These calculated values have been blurred a little, so none is exact

With approximate HSE06, we obtain for the Ga_Zr-Mg_Zr associate in monoclinic zirconium(IV) oxide (P21/c) a binding energy (positive if they attract) (Fermi level at the conduction band's bottom) of -0.24 eV.
With approximate HSE06, we obtain for Mg on Ga's site next to Si on Ga's site in beta-Ga2O3 (C2/m) a binding energy (positive if they attract) (Mg_Ga(0) + Si_Ga(+1) → Mg_Ga–Si_Ga(+1)) of 0.47 eV.
With approximate HSE06, we obtain for the In_Zn-Mg_Zn associate in wurtzite zinc monoxide (P63mc) a binding energy (positive if they attract) (Fermi level at mid-gap) of 0 eV.
Calculations on the Sn_Ga-W_In associate in indium gallium zinc oxide (P2/m) (an ordered alloy) with approximate HSE06 (remark: Sn_Ga–W_In(+2) can rearrange into a lower defect) yield a binding energy (positive if they attract) (between neutral defects) of -0.46 eV.
Calculations on the In_Sn-In_Sn associate in rutile tin(IV) oxide (P42/mnm) with approximate HSE06 yield a binding energy (positive if they attract) (In_Sn(0) + In_Sn(+1) → In_Sn–In_Sn(+1)) of 0.1 eV.
With approximate HSE06, we obtain for the Mn_Ga-Sn_Ga associate in hexagonal gallium mononitride a binding energy (positive if they attract) (Mn_Ga(-1) + Sn_Ga(+1) → Mn_Ga–Sn_Ga(0)) of 0.46 eV.
With approximate HSE06, we obtain for the Ti_Si-V_Si associate in 4H-carborundum (remark: Ti_Si–v_Si(+1) can rearrange into a lower defect; Ti_Si–v_Si can rearrange into a lower defect; v_Si can rearrange into a lower defect) a binding energy (positive if they attract) (Ti_Si(0) + v_Si(0) + h⁺ → Ti_Si–v_Si(+1)) of -0.07 eV.
With approximate HSE06, we obtain for the Li_Be-H_i associate in bromellite (beryllium monoxide) a binding energy (positive if they attract) (between neutral defects) of 6.13 eV.